These calculated values have been blurred a little, so none is exact

Formula	Symmetry	Case	Theory	Remark	Binding energy (positive means attraction) for (C_O-H_i)^{5+} formed from C_O^{4+} + H_i^{+} [eV]
HfO2	Pca21	C on O's site next to interstitial H	approximate HSE06	C_O–H_i(+5) may not be converged; the host may rearrange around C_O(+4)	-0.03